Values estimated by a neural network for real and hypothetical materials.

We ran ML-r2SCAN+rVV10 on amorphous Sn33Zn27Zr24In16 oxide (remark: a learned potential made the glass) and found that its dens. is 6.14 g/cm³.
When non-crystalline ZrO₂-Al₂O₃ (molar ratio 85.1:14.9) is calculated with ML-r2SCAN+rVV10 (remark: a learned potential made the glass), the dens. is 5.03 g/cm³.
We ran ML-r2SCAN+rVV10 on non-crystalline La₇₅Se₂₃Sn₂ (remark: a learned potential made the glass) and found that its dens. is 6.06 g/cm³.
When non-crystalline Ge₄₂Se₃₆Te₂₂ is calculated with ML-r2SCAN+rVV10 (remark: a learned potential made the glass), the dens. is 4.90 g/cm³.
When non-crystalline W₇₄N₁₉Ti₇ is calculated with ML-r2SCAN meta-GGA (remark: a learned potential made the glass), the dens. is 16.18 g/cm³.
We ran ML-r2SCAN+rVV10 on amorphous Sb16Te52P32 (remark: a learned potential made the glass) and found that its dens. is 5.11 g/cm³.
When non-crystalline HfO₂-La₂O₃-MgO (molar ratio 84.5:7:8.6) is calculated with ML-r2SCAN+rVV10 (remark: a learned potential made the glass), the dens. is 8.69 g/cm³.
We ran ML-r2SCAN+rVV10 on non-crystalline Si₀.₆₇La₀.₃₃O₁.₂₉N₀.₃₆ (remark: a learned potential made the glass) and found that its dens. is 4.11 g/cm³.
When non-crystalline Hf₀.₇₇Al₀.₂₃O₀.₈₅N₀.₆₉ is calculated with ML-r2SCAN+rVV10 (remark: a learned potential made the glass), the dens. is 8.84 g/cm³.
When amorphous Ti69B21Ta10 oxide is calculated with ML-r2SCAN+rVV10 (remark: a learned potential made the glass), the dens. is 4.10 g/cm³.
We ran ML-r2SCAN+rVV10 on amorphous Al50Ti35La15 oxide (remark: a learned potential made the glass) and found that its dens. is 4.07 g/cm³.
When non-crystalline TiO₂-La₂O₃ (molar ratio 76.5:23.5) is calculated with ML-r2SCAN+rVV10 (remark: a learned potential made the glass), the dens. is 5.00 g/cm³.
When non-crystalline HfO₂-Lu₂O₃-Al₂O₃ (molar ratio 62.1:29:9) is calculated with ML-r2SCAN+rVV10 (remark: a learned potential made the glass), the dens. is 8.77 g/cm³.
When non-crystalline Al₂O₃-Ta₂O₅-TiO₂ (molar ratio 34.1:28.5:37.4) is calculated with ML-r2SCAN+rVV10 (remark: a learned potential made the glass), the dens. is 5.40 g/cm³.
When amorphous Ba64Co36 oxide is calculated with ML-r2SCAN+rVV10 (remark: a learned potential made the glass), the dens. is 5.49 g/cm³.
We ran ML-r2SCAN+rVV10 on non-crystalline Ca₀.₄₈Si₀.₄₄Pb₀.₀₈O₀.₆₈N₀.₅₁ (remark: a learned potential made the glass) and found that its dens. is 3.44 g/cm³.
When amorphous P66Si27Ta7 is calculated with ML-r2SCAN meta-GGA (remark: a learned potential made the glass), the dens. is 3.81 g/cm³.
When non-crystalline SiO₂-Ta₂O₅ (molar ratio 84.4:15.6) is calculated with ML-r2SCAN+rVV10 (remark: a learned potential made the glass), the dens. is 3.70 g/cm³.
We ran ML-r2SCAN+rVV10 on non-crystalline Ta₂O₅-ZrO₂-La₂O₃ (molar ratio 39.8:43.8:16.4) (remark: a learned potential made the glass) and found that its dens. is 7.01 g/cm³.
We ran ML-r2SCAN+rVV10 on non-crystalline ZrO₂-HfO₂-Ta₂O₅ (molar ratio 70.5:25.9:3.6) (remark: a learned potential made the glass) and found that its dens. is 6.73 g/cm³.
We ran ML-r2SCAN+rVV10 on non-crystalline S₃₃Sb₂₈Te₂₆Ge₁₃ (remark: a learned potential made the glass) and found that its dens. is 4.72 g/cm³.
When amorphous B48Al31Si21 oxide is calculated with ML-r2SCAN+rVV10 (remark: a learned potential made the glass), the dens. is 2.21 g/cm³.
We ran ML-r2SCAN+rVV10 on amorphous Si43Zn33B24 oxide (remark: a learned potential made the glass) and found that its dens. is 3.02 g/cm³.
When amorphous Sn45Zn37Ge10Si8 oxide is calculated with ML-r2SCAN+rVV10 (remark: a learned potential made the glass), the dens. is 5.75 g/cm³.